Estimates, from a fitted model

Columns: ML-estimated band gap [electron volts]; ML-estimated atomic volume [Å³ per atom]; ML-estimated shear modulus [GPa]
NdBi₂ClS₄ 1.3, 24.4, 26.2
Al₈Se₁.₄₉Te₁₃.₅₁ 1.6, 31.2, 14.2
EuLaTe2.97S0.03 0.70, 33.9, 20.5
Zn₃Ge₃TeN₈ 2.7, 13.26, 70
Dy1.94Yb0.06MgS4 3.1, 24.3, 25.4
Pt0.291Pb0.679S2 1.0, 22.3, 23.3
K2Na3SnP3 1.4, 26.3, 15.2
Rb5Bi(PSe3)4 1.8, 31.2, 7.8